Properties predicted by machine learning for materials that may not exist (not simulated directly):

Compound & Method & Remark & Ideal work of separation [J/m2] \\
\hline
BL Nb2FeSe6 & ML-r²SCAN+rVV10 & this method failed a lab check & 0.349 \\